ML estimates for materials that may not exist (not calculations):

At the ML-r²SCAN level, the (001) facet of Eu<sub>2</sub>CN<sub>3</sub> (space group Cmce) shows a surface energy σ of 0.89 J m-2.

At the ML-HSE06 level, Na<sub>2</sub>Pt(BO<sub>3</sub>)<sub>2</sub> (space group R-3) shows a predicted energy band gap of 4.03 eV.

At the ML-r²SCAN level, the (10-10) surface of Ba3NiSb2O9 (space group P63/mmc) shows a surface energy σ of 0.93 J m-2.

According to ML-r2SCAN+rVV10 with HSE06 band edges, Ni(111) on YTaO4(−111) (M′-fergusonite structure) has an n-SBH of 1.94 eV.